Surrogate-model predictions

wurtzite AlN, substitutional As on the Al sublattice paired with Sc replacing an Al atom
functional: estimated HSE06
binding energy of the complex formed via As_Al(0) + Sc_Al(0) → As_Al–Sc_Al(0): 0.26 eV

fluorite CeO2, complex of the Cl_i defect and one Y atom in place of a host Ce atom at nearest-neighbour separation
functional: estimated HSE06
binding energy of the neutral pair: 2.58 eV

zinc-blende InP (F-43m), As atom occupying an In site paired with W in place of one In atom
functional: ML-estimated HSE06
Fermi-level-dependent binding energy at mid-gap: 0.19 eV

alpha-quartz SiO2 (P3221), nearest-neighbour configuration of Ag occupying one Si site and substitutional F on the O site
functional: ML-HSE06
pair binding energy at total charge +1: 2.06 eV

HfZrO4 (Pc), B on Hf's site next to B on Zr's site, an ordered alloy
functional: ML-HSE06
pair binding energy (B_Hf(+1) + B_Zr(+1) → B_Hf–B_Zr(+2)): 1.82 eV

tetragonal GeO2, complex of I replacing an O atom and interstitial Fe
functional: estimated HSE06
binding energy with pair and constituents neutral: 0.22 eV

α-Al2O3, complex of an Al vacancy and interstitial Be
functional: surrogate HSE06
energy gain upon v_Al(-3) + Be_i(+2) → v_Al–Be_i(-1): 4.32 eV

wurtzite GaN (P63mc), Si on Ga's site next to interstitial Cl
functional: estimated HSE06
binding energy of the complex formed via Si_Ga(+1) + Cl_i(+1) → Si_Ga–Cl_i(+2): -0.36 eV

diamond cubic Si, fluorine atom at an interstitial site beside a Pd_Si substitution
functional: ML-HSE06
complex binding energy, Pd_Si(0) + F_i(-1) → Pd_Si–F_i(-1): 0.94 eV

diamond, Sb on C's site next to a vacancy of C
functional: ML-HSE06
defect-pair binding energy for Sb_C(+1) + v_C(0) → Sb_C–v_C(+1): 7.89 eV

cubic BAs (F-43m), O_As substitutional defect directly beside one Ge atom in place of a host B atom
functional: ML-predicted HSE06
Fermi-level-dependent binding energy at mid-gap: 1.26 eV

monoclinic HfO2, La at a site normally held by Hf in the first coordination shell of an extra Fe atom between lattice sites
functional: ML-predicted HSE06
neutral-state association energy: 3.42 eV

B4 ZnO, interstitial F beside interstitial Cr
functional: ML-predicted HSE06
pair binding energy (Cr_i(+2) + F_i(-1) → Cr_i–F_i(+1)): 1.41 eV

rutile SnO2 (P42/mnm), nearest-neighbour configuration of an interstitial F atom and Ni at an interstitial site
functional: estimated HSE06
binding energy for E_F pinned at the valence band's top: 0.13 eV

zinc-blende GaAs, Sr substituting for Ga with the As monovacancy as its nearest neighbour
functional: ML-predicted HSE06
complex binding energy for total charge -2: 0.89 eV

monoclinic ZrO2 (P21/c), nearest-neighbor pair of Ti at a Zr site and K substituting for Zr
functional: estimated HSE06
binding energy for E_F pinned at the conduction band's bottom: -0.3 eV

hafnon, HfSiO4, F substituting for O paired with a Ta atom occupying a Si site
functional: ML-predicted HSE06
binding energy (positive if they attract) (F_O(-1) + Ta_Si(+1) → F_O–Ta_Si(0)): 1.6 eV

InGaZnO4 (P2/m), F on O's site next to W on Zn's site, an ordered alloy
functional: ML-predicted HSE06
stabilization energy of the pair in F_O(+1) + W_Zn(+1) → F_O–W_Zn(+2): -0.31 eV

4H-SiC, single Cl atom replacing Si and the H_i defect on neighbouring sites
functional: estimated HSE06
pair binding energy at total charge +1: 2.41 eV

cubic Sc2O3 (Ia-3), Cl at an O site next to a Nb_Sc substitution
functional: estimated HSE06
binding energy when E_F lies at the conduction band's bottom: 0.97 eV

rock-salt MgO, Re_Mg-H_i complex
functional: surrogate HSE06
binding energy of the complex formed via Re_Mg(0) + H_i(+1) → Re_Mg–H_i(+1): 1.25 eV

zinc-blende AlAs, Al on As's site next to Mn on Al's site
functional: ML-predicted HSE06
binding energy (attraction positive) for Al_As(+1) + Mn_Al(+1) → Al_As–Mn_Al(+2): 1.04 eV

bulk 2H-WSe2, Li_W-Re_W pair
functional: estimated HSE06
energy lowering upon pairing, Li_W(-1) + Re_W(+1) → Li_W–Re_W(0): 0.8 eV

Si2N2O (Cmc21), B on Si's site next to Ba on Si's site
functional: ML-predicted HSE06
binding energy associated with B_Si(0) + Ba_Si(0) → B_Si–Ba_Si(0): 1.91 eV

rhombohedral LaAlO3 (R-3c), Fe on Al's site next to interstitial Cl
functional: ML-HSE06
binding energy (positive if they attract) (Fermi level at the valence band's top): -0.31 eV

beta-Si3N4, C interstitial beside a Mg atom occupying a Si site
functional: surrogate HSE06
Fermi-level-dependent binding energy at the conduction band's bottom: -1.55 eV

zinc-blende ZnSe (F-43m), N_Se substitutional defect next to the K interstitial
functional: ML-predicted HSE06
binding energy of the 0 complex: 0.62 eV

β-Ga2O3 (C2/m), one Li atom in place of a host Ga atom as a nearest neighbour of one Ni atom in an interstitial position
functional: ML-HSE06
energy gain upon Li_Ga(-2) + Ni_i(+1) → Li_Ga–Ni_i(-1): 1.72 eV

tetragonal SrTiO3 (I4/mcm), nearest-neighbour configuration of one Ge atom in place of a host Ti atom and an extra F atom between lattice sites
functional: ML-estimated HSE06
binding energy of the neutral pair: -0.05 eV

zinc-blende ZnS, substitutional O on the S site as a nearest neighbour of Na substituting for Zn
functional: surrogate HSE06
binding energy (attraction positive) for Na_Zn(-1) + O_S(0) → Na_Zn–O_S(-1): 0.79 eV

cubic Y2O3, first-neighbour pair formed by an extra H atom between lattice sites and one Li atom in an interstitial position
functional: ML-estimated HSE06
binding energy in the neutral charge state: 4.02 eV

zinc-blende GaSb (F-43m), interstitial Co atom immediately neighbouring the Fe_i defect
functional: estimated HSE06
defect-pair binding energy for Co_i(+1) + Fe_i(+1) → Co_i–Fe_i(+2): -0.06 eV